At the ML-r2SCAN+rVV10 with HSE06 band edges level, an orthorhombic GeSe(100)/monoclinic B₂O₃(100) stack shows a valence band offset Ev(GeSe) − Ev(B₂O₃) of 3.87 eV.
According to ML-r2SCAN+rVV10 with HSE06 band edges, a tetragonal BiOF(001)/orthorhombic SrZnO₂(001) stack has a valence band offset Ev(BiOF) − Ev(SrZnO₂) of -0.85 eV.
According to ML-r2SCAN+rVV10 with HSE06 band edges, an olivine-type BeAl₂O₄(010)/orthorhombic CaTiO₃(001) stack has a valence band offset Ev(BeAl₂O₄) − Ev(CaTiO₃) of -0.31 eV.
At the ML-r2SCAN+rVV10 with HSE06 band edges level, a cubic AlAs(111)B/orthorhombic PbBr₂(001) stack shows a valence band offset Ev(AlAs) − Ev(PbBr₂) of 1.85 eV.
According to ML-r2SCAN+rVV10 with HSE06 band edges, a stannite Cu₂CdGeTe₄(001)/orthorhombic CsS(011) stack has a valence band offset Ev(Cu₂CdGeTe₄) − Ev(CsS) of 0.31 eV.
According to ML-r2SCAN+rVV10 with HSE06 band edges, a PuBr3-type DyCl₃(010)/delafossite CuCrO₂(11̄02) stack (remark: 4f levels left out) has a valence band offset Ev(DyCl₃) − Ev(CuCrO₂) of -2.78 eV.
At the ML-r2SCAN+rVV10 with HSE06 band edges level, a hexagonal YCuO₂(101̄0)/orthorhombic Al₂TiO₅(010) stack shows a valence band offset Ev(YCuO₂) − Ev(Al₂TiO₅) of 2.27 eV.
At the ML-r2SCAN+rVV10 with HSE06 band edges level, Fm-3m CdO(100) on F-43m InP(110) shows a valence band offset Ev(CdO) − Ev(InP) of -1.05 eV.
According to ML-r2SCAN+rVV10 with HSE06 band edges, a cubic CrN(100)/hexagonal GaN(101̄0) stack has a valence band offset Ev(CrN) − Ev(GaN) of 1.00 eV.
According to ML-r2SCAN+rVV10 with HSE06 band edges, a C-type Tm₂O₃(110)/cubic PbS(100) stack, lattice match 2 (remark: 4f levels left out) has a valence band offset Ev(Tm₂O₃) − Ev(PbS) of -2.64 eV.
At the ML-r2SCAN+rVV10 with HSE06 band edges level, an orthorhombic Mg₂SiO₄(100)/trigonal MgBr₂(0001) stack shows a valence band offset Ev(Mg₂SiO₄) − Ev(MgBr₂) of 1.42 eV.
According to ML-r2SCAN+rVV10 with HSE06 band edges, a rhombohedral RbPrSe₂(101̄4)/cubic NaBr(100) stack (remark: 4f levels left out) has a valence band offset Ev(RbPrSe₂) − Ev(NaBr) of 1.93 eV.
At the ML-r2SCAN+rVV10 with HSE06 band edges level, a hexagonal perovskite Ba₅Nb₄O₁₅(0001)/orthorhombic MoO₃(100) stack shows a valence band offset Ev(Ba₅Nb₄O₁₅) − Ev(MoO₃) of 2.31 eV.
At the ML-r2SCAN+rVV10 with HSE06 band edges level, a monoclinic Zn₃Mo₂O₉(001)/hexagonal WSe₂(0001) stack shows a valence band offset Ev(Zn₃Mo₂O₉) − Ev(WSe₂) of -2.06 eV.
At the ML-r2SCAN+rVV10 with HSE06 band edges level, a cubic AlAs(110)/cubic LiBr(110) stack shows a valence band offset Ev(AlAs) − Ev(LiBr) of 2.82 eV.
According to ML-r2SCAN+rVV10 with HSE06 band edges, a tetragonal MgAs₄(100)/monoclinic Ga₂O₃(100) stack has a valence band offset Ev(MgAs₄) − Ev(Ga₂O₃) of 3.47 eV.